{"compound": "Cu", "system": "dilute limit of Pt doping", "method": "ML-DFT (r2SCAN)", "solution energy relative to the elemental solute [eV]": -0.59}
{"compound": "amorphous Si59Mg41 oxynitride with 55% N", "method": "ML-r2SCAN with HSE06's shift", "remark": "a learned potential made the glass; this method failed a lab check", "estimated Eg (Tauc) [eV]": 4.75}
{"compound": "In1 Nd2 Pt2", "space_group": "I4₁/amd", "system": "(0 0 1) surface plane", "method": "ML-RPBE", "DFT (RPBE) adsorption energy for N* [eV]": -0.13}
{"compound": "CsCl-type TmTl(111) contact on tetragonal Cu₂CdGeSe₄(103)", "method": "ML-r2SCAN+rVV10 with HSE06 band edges", "remark": "this method failed a lab check; 4f levels left out", "barrier height ΦBn [eV]": 0.09}